README: all listed values are machine-learned estimates of what the stated method would give and should not be cited as calculations or measurements. Some random noise has been added.

Question: For sodium at an interstitial site at the junction of Hf5Ge3 (Mn5Si3 type) and Si(100) (remark: an idealized interface), what is the segregation energy (negative when the best interface site is more stable than a site inside the semiconductor) in ML-r2SCAN? Answer: about -0.9 eV.
The ML-r2SCAN result for the bulk-to-interface segregation energy of an interstitial nitrogen atom sitting between the Zr5Ge3 film and the Si(110) surface (remark: an idealized interface) is -1.8 eV.
The ML-r2SCAN functional places the segregation energy (energy change on moving the dopant from inside the semiconductor to its most stable interface site) for interstitial platinum in the interfacial region of Tl/Ge(100) (remark: an idealized interface) at -1.93 eV.
If ML-r2SCAN is used for an interface between AuCu and Ge(100) containing silver at an interstitial site (remark: an idealized interface), the resulting segregation energy (best interface site versus semiconductor bulk, negative values favour pile-up) is -1.75 eV.
